Rough figures, taken from calculations and perturbed at random

crystal & space group & system & functional & association energy for $\mathrm{Hf_{Al}}^{•}$ + $\mathrm{N_{O}}$′ ⇌ ($\mathrm{Hf_{Al}}$–$\mathrm{N_{O}}$)$^{×}$ (> 0 is attractive) [eV] \\
\hline
θ-Al$_{2}$O$_{3}$ & C2/m & hafnium-nitrogen pair (HfAl–NO) & approximate hybrid DFT (HSE06) & 0.88 \\